Neural-network predictions for real and hypothetical materials (not calculations):

P-3m1 neodymium oxyselenide (01-11) on top of P63cm gadolinium indate (10-10) by ML-r²SCAN+rVV10 => interface dipole 0.58 eV
InY2Sc in Fm-3m, #225 by ML-r2SCAN => permittivity at 633 nm (ε1) -4.8
Cmc21 disilicon dinitride oxide (110)/Cmc21 barium zinc fluoride (010) by ML-r²SCAN+rVV10 with HSE06 band edges => conduction offset (film less substrate) 2.42 eV
LaPd4Al in Cmmm by ML-r2SCAN => universal anisotropy index 0.32